| compound | symmetry | method | modulus of rigidity (G) [GPa] |
|---|---|---|---|
| Ti8ZrSi15O48 | R3m, no. 160 | ML-r2SCAN meta-GGA | 68 |
| CsRh4As2 | Cmmm | ML-r2SCAN meta-GGA | 35.6 |
| ZrGaCoRh | P21/c | ML-r2SCAN meta-GGA | 73 |
| Ce7Ir2Te2 | Imm2, no. 44 | ML-r2SCAN meta-GGA | 24.6 |
| TaZnAl4 | Pmmm, no. 47 | ML-r2SCAN+rVV10 | 70 |
| Ca3Zn6SiAs2Pd11 | Cmcm, no. 63 | ML-r2SCAN meta-GGA | 35.7 |
| Ta10Cd2CoN7 | I4mm, no. 107 | ML-r2SCAN meta-GGA | 119 |
| ThMnAg4 | P-6m2, no. 187 | ML-r2SCAN meta-GGA | 33.7 |
| Fe3N4In | Im-3m, no. 229 | ML-r2SCAN meta-GGA | 79 |
| MoTh2N3 | Amm2 | ML-r2SCAN meta-GGA | 107 |
| ScTi5Nb4Mo2C12 | Amm2 | ML-r2SCAN meta-GGA | 199 |
| Rb9La4I8Br13 | P-3m1, no. 164 | ML-r2SCAN meta-GGA | 5.1 |
| Tl2CuVTe2Se2 | Fdd2, no. 43 | ML-r2SCAN+rVV10 | 8.6 |
| Ti3Ru3PtZn | P2/m, no. 10 | ML-r2SCAN meta-GGA | 98 |
| MoNi2Cu | I41md | ML-r2SCAN meta-GGA | 88 |
| silver indium selenide | I-42d, no. 122 | ML-r2SCAN meta-GGA | 13.1 |